In place of calculations or measurements, all entries below give a machine-learned model's estimate of what the named method would yield. Some random noise has been added.

The relaxed work of separation (impurity left on the energetically preferred surface) for Pd (111) in contact with MoC (10-10) across an interface containing N impurities at 1.2e15 cm⁻² (remark: not checked against measurements), according to ML-r²SCAN, is 0.6 J m⁻².
Checked the ML-r²SCAN relaxed work of adhesion for Ag (111) bonded to B-terminated TaB2 (0001) with 1.0e15 atoms/cm² of F in between (remark: not checked against measurements) and got about 0.4 J m⁻².
The work of separation (relaxed, with the impurity staying on whichever surface gives the lower energy) that ML-r2SCAN+rVV10 assigns to Rh (111) on Ti-terminated Ti3SiC2 (0001) with 14.1 atoms/nm² of Ti where the two meet (remark: this method has passed no lab check, and failed one on pairs that react) is 4.52 J m⁻².
We consider the Zn (0001)/rutile-type SiO2 (100) interface after the addition of 7.2 atoms of H per square nanometre (remark: not checked against measurements), for which the ML-r²SCAN relaxed film-substrate work of separation is about 0.2 J m⁻².
For the separation energy per unit area (after relaxation, impurity kept on the side that minimizes the energy) of Co (0001)/LaScO3 (100) with B at 9.5 atoms per nm² between film and substrate (remark: this method failed a lab check: a work of adhesion's change between two substrates), ML-r2SCAN+rVV10 yields 1.4 J m⁻².
The relaxed separation energy per unit area for the RuAl (110)/YF3 (111) interface after the addition of a sheet density of 1.3e15 F atoms per cm² (remark: not checked against measurements), according to ML-r²SCAN, is 0.4 J m⁻².
Property: relaxed interfacial work of separation; system: Zn (0001) on Ta2C (01-12) with O at an areal density of 8.8 nm^-2 between them (remark: not checked against measurements); ML-r²SCAN value: 0.0 J m⁻².
[ML-r²SCAN] The impurity-modified work of separation for Mo2N (001) covered first with 1.2e15 H atoms per square centimetre and then with Cu (111) (remark: not checked against measurements) is 1.7 J m⁻².
When Bi (0001) deposited over Zr impurities at 1.2e15 cm⁻² on Sc2O3 (110) (remark: not checked against measurements) is treated with ML-r²SCAN, the relaxed work of separation (cost per unit area of detaching the film, with the impurity on the more favourable face) is 1.70 J m⁻².
If you need the impurity-modified work of separation for Ru (0001) deposited over 1/4 ML of O on La2SiO5 (-101) (remark: not checked against measurements), ML-r²SCAN gives 0.61 J m⁻².
Going by ML-r2SCAN+rVV10, the relaxed work of separation for VSi-terminated V3Si (001) coated with Cr (110), with P at 6.1 atoms per nm² at the boundary (remark: this method has passed no lab check, and failed one on pairs that react) should be 3.4 J m⁻².
